Surrogate-model predictions

## BaMoO3(111) on ScAlN2(100) [wurtzite (11-20)]
surrogate r²SCAN+rVV10 results
remark: this method failed a lab check: work of separation
work of separation: 2.21 J m-2